At the ML-DFT-r2SCAN level, SrCu2Ge2 [I4/mmm] shows an elastic constant (C11) of 157 GPa.